Estimates for ideal, clean interfaces

Formula, Functional, Remark, Work of separation [J/m²]
ZrGe2(010) [Cmcm]/Ni2Ge(001) [Pnma] interface, estimated r²SCAN+rVV10, -, 3.9
TiSi2(010) [Cmcm]/Ni3Sn4(100) [C2/m] interface, estimated r²SCAN+rVV10, -, 3.05
Fm-3m VN(100) on P-3m1 CaZn2As2(0001), estimated r²SCAN+rVV10, this method failed a lab check: work of separation, 1.07
Cu2GeTe3(010) [Imm2]/NbSe2(0001) [P63/mmc] interface, estimated r²SCAN+rVV10, -, 0.34
fluorite-structured SrF2(110)/CuPd(110) interface, estimated r²SCAN+rVV10, this method failed a lab check: a work of adhesion's change between two substrates, 0.56
Pd(111) [Fm-3m]/AlB2(10-11) [P6/mmm] interface, estimated r²SCAN+rVV10, -, 4.06
Na(100) [Im-3m]/NbN(100) [Fm-3m] interface, estimated r²SCAN+rVV10, -, 0.64
TiO2(100) (rutile type)/Pb(001) interface, estimated r²SCAN+rVV10, this method failed a lab check: a work of adhesion's change between two substrates, 0.44
P6/mmm HfB2(11-20) on Fm-3m KF(100), estimated r²SCAN+rVV10, this method failed a lab check: work of separation, 0.89
Nb6C5(021) [C2/m]/KZnF3(110) [Pm-3m] interface, estimated r²SCAN+rVV10, this method failed a lab check: work of separation, 1.4
P63/mmc Zr(10-11) on Pnma MgB4(101), estimated r²SCAN+rVV10, this method failed a lab check: work of separation, 3.11
YAg(110) [Pm-3m]/TbMg(100) [Pm-3m] interface, estimated r²SCAN+rVV10, -, 2.14
Ag(111) on Nb-ended Nb2AlC(0001) (211 MAX structure), estimated r²SCAN+rVV10, "this method has passed no lab check, and failed one on pairs that react", 3.28
NiSi2(111) [Fm-3m]/CaMoO4(112) [I41/a] interface, estimated r²SCAN+rVV10, this method failed a lab check: work of separation, 0.84
BAs(100) [F-43m]/LaP(100) [Fm-3m] interface, estimated r²SCAN+rVV10, -, 1.25
Pbcn Mo2C(101) on Pm-3m CoAl(111), estimated r²SCAN+rVV10, -, 5.14